Crystal, Method, Remark, Unrelaxed work of separation [J/m²]
Ir3Hf on HfSiO4, ML-r2SCAN meta-GGA, a learned potential made the glass, 1.77
"Ti3Ir on ZrO2, with 2 interfacial O atoms per nm²", ML-r2SCAN meta-GGA, a learned potential made the glass, 4.40